ML-r²SCAN gives I in Ni at 500 K a ΔG_seg (bulk → GB) of -1.34 eV.
ML-r2SCAN+U predicts that Cr3B7O13I (F-43c) (at 300 K) has an isotope-pure lattice thermal conductivity (LTC) of 4.4 W/(m K).
ML-r2SCAN+rVV10 gives single-layer BiOI supported on graphite an unrelaxed work of separation W_sep of 0.26 J/m2.
ML-r²SCAN gives Mn and Pt on each other's sites in MnPtP (P-62m, #189) (charge: 0) an antisite pair formation energy (nearby sites) of 0.69 eV.
an ML model of the study of a defect (r2SCAN+rVV10, against HSE06's band edges) gives palladium on the germanium site (Pd(Ge)) in ordered GeSe0.5S0.5 (Pmc21, #26) (remark: further charges may be stable) a formation energy of the defect with the Fermi level at mid-gap, under growth conditions that favour it of 1.11 eV.
ML-r²SCAN gives LaCr2BiO8F2 (C2/m, #12) a high-frequency dielectric constant of 3.85.
ML-r2SCAN+rVV10 gives single-layer GaTe supported on Pb(110) an unrelaxed work of separation W_sep of 0.32 J/m2.
ML-r2SCAN+rVV10 gives a (100)-oriented surface of Co2GeTe5 (P21/c, #14) an E_vac − EF of 4.86 eV.
ML-DD-RSH-CAM gives a sulfur vacancy (V(S)) in BeZn2S3 (Imm2, #44) (remark: further charges may be stable) a charge-state transition level (0/-) referenced to the VBM of 3.64 eV.
ML-r²SCAN gives the Ti3Pd5/AlGaSb2(110) metal-semiconductor junction an interface energy of 0.10 J/m2.
ML-r²SCAN gives the RhSi/Cd2SeTe(110) metal-semiconductor junction an interface energy of 1.28 J/m2.
ML-r²SCAN predicts that a neutral yttrium vacancy (V(Y)) in Y7Ta2Ir2Pd9 (P-43m, #215) (under yttrium-rich conditions) has an E_form of 2.32 eV.
ML-r²SCAN predicts that glassy Ta0.96Al0.04O2.46 (remark: a learned potential made the glass) has a ΔE_form of -2.81 eV per atom.
ML-r²SCAN gives glassy Co0.4Hf0.17Si0.1B0.33 (remark: a learned potential made the glass; the modulus is about 15% above a fully relaxed glass's) a Young's modulus E of 207 GPa.
ML-r2SCAN+rVV10 gives Cs2NaScP2 (Ibam, #72) (T = 300 K) an isotope-pure lattice thermal conductivity (LTC) of 1.84 W/(m K).
ML-r²SCAN gives BaLa2O2F4 (Pccn) an ε(0) of 14.1.
ML-r²SCAN predicts that AcN2 (C2/c, #15) has a predicted band-gap energy of 0.00 eV.
ML-r²SCAN predicts that SrMnPbO6 (P312, #149) has a mh* of 8.5 m₀.
ML-r2SCAN+rVV10 with HSE06 band edges predicts that a native arsenic interstitial (As(i)) in trimagnesium diarsenide (P-3m1, #164) (in the growth environment that most promotes this defect) (remark: further charges may be stable) has an E_form (EF at midgap) of 2.07 eV.
ML-r2SCAN and r2SCAN+rVV10 predicts that Sr6NbO8 (Fm-3m) has an ε(0) of 14.8.
ML-r2SCAN+rVV10 predicts that a (001)-oriented surface of CsLa3TeSe2 (P4/nmm, #129) has a surface energy of 0.18 J/m2.
ML-r²SCAN predicts that YPt4Zn5 (P4/mmm, #123) has an unscreened plasma frequency of 5.38 eV.
ML-r²SCAN gives the (101) surface of K2SrO2 (Immm) an ionisation energy of 2.04 eV.
ML-r2SCAN with hybrid band edges gives amorphous Si0.9Hf0.1O2 on SiGe (remark: a learned potential made the glass; this method failed a lab check) an electron barrier from SiGe into Si0.9Hf0.1O2 of 3.52 eV.